Estimates, from a fitted model

For each compound: ML-estimated Vickers hardness [GPa]; ML-estimated modulus of rigidity [GPa]; ML-estimated highest phonon frequency [cm⁻¹]; ML-estimated bulk modulus [gigapascals]; ML-estimated atomic volume Ω [Å³ per atom]
Ru2B, 11, 120, 590, 322, 11.1
Pd₀.₀₈Pt₀.₉₂, 0.75, 66, 200, 282, 15.0
S₇Sn₂Y₂, 3.2, 31.7, 360, 62, 22
F₁₃MgV₃, 4.3, 25.8, 740, 25.9, 13.3
Ag₄In₉S₂₃Ta₃, 2.3, 23.1, 390, 54, 22
Y0.7Eu0.3Au5, 2.5, 29.8, 180, 122, 19.4
Cs₆HgO₄ (P6₃mc), 1.2, 8.4, 430, 24.1, 29
Cu₂Ta₃, 6.1, 78, 250, 188, 15.6
Ti0.59V0.41C, 33, 199, 710, 254, 9.9
O₇ReSb₅, 4.5, 34.0, 700, 47.0, 16.5
Sr3NbCo7Ge8, 6.4, 57, 320, 95, 17.3
Ga₄PbTe₃, 1.7, 19.5, 210, 39.0, 28
Au₃CoV, 2.8, 51, 230, 171, 15.1
FeSe₁₂ (Fm3̄m), 1.0, 10.8, 290, 19.6, 27
Fe₀.₂₅Zn₀.₀₀₅Cd₀.₂₅Mn₀.₂₄₅PIn₀.₁₇Se₃, 2.2, 15.7, 480, 33.9, 24
NMoV (Im-3m), 13, 165, 630, 315, 11.0